A fitted model's guesses for materials that may not exist.

Q: What does ML-r2SCAN+rVV10 give for triclinic SbTeSe₂ [P1, triclinic]?
A: The average lattice thermal conductivity κ_L at 300 K without isotope scattering (Boltzmann transport equation, r2SCAN) is 0.56 W/m·K.